{"formula": "Th2Ti3Zn10N5", "sg": "P4/mmm", "xc": "ML-DFT (r2SCAN)", "interband part of Im ε(ω) at a photon energy of 0.5 eV": 41.0}
{"formula": "As2Co3Zn", "sg": "P6_3/mmc", "xc": "ML-DFT (r2SCAN)", "interband part of Im ε(ω) at a photon energy of 0.5 eV": 48}
{"formula": "Rh15Pd2Sn7Zn9", "sg": "P4_2/mcm", "xc": "ML-DFT (r2SCAN)", "interband part of Im ε(ω) at a photon energy of 0.5 eV": 53}
{"formula": "Sn2Pd4AlCa", "sg": "R-3m", "xc": "ML-DFT (r2SCAN)", "interband part of Im ε(ω) at a photon energy of 0.5 eV": 45.3}
{"formula": "NiSi3", "sg": "P6_3/mmc", "xc": "ML-DFT (r2SCAN)", "interband part of Im ε(ω) at a photon energy of 0.5 eV": 40.9}
{"formula": "Ce2SbIrB2N2", "sg": "P-4m2", "xc": "ML-DFT (r2SCAN)", "interband part of Im ε(ω) at a photon energy of 0.5 eV": 30.1}
{"formula": "Al2Au7Ag", "sg": "I4/mmm", "xc": "ML-DFT (r2SCAN)", "interband part of Im ε(ω) at a photon energy of 0.5 eV": 112}
{"formula": "Au8GaMgCa6", "sg": "R-3m", "xc": "ML-DFT (r2SCAN)", "interband part of Im ε(ω) at a photon energy of 0.5 eV": 105}
{"formula": "Pd3Ag3Te8", "sg": "Immm", "xc": "ML-r2SCAN+rVV10", "interband part of Im ε(ω) at a photon energy of 0.5 eV": 72}
{"formula": "Ir2GaCa", "sg": "I4/mmm", "xc": "ML-DFT (r2SCAN)", "interband part of Im ε(ω) at a photon energy of 0.5 eV": 35.5}
{"formula": "IrNi4Co", "sg": "P-1", "xc": "ML-DFT (r2SCAN)", "interband part of Im ε(ω) at a photon energy of 0.5 eV": 113}
{"formula": "IrYSi3", "sg": "Pm-3m", "xc": "ML-DFT (r2SCAN)", "interband part of Im ε(ω) at a photon energy of 0.5 eV": 38.7}